ML estimates for known or invented materials (not simulated directly).

* Pb2UO2(PO4)2 (P-1): ML-r2SCAN meta-GGA compression modulus 44.3 GPa
* glassy Ge40Si13Se35Te12: an ML model of a learned potential specific mass 4.39 g/cc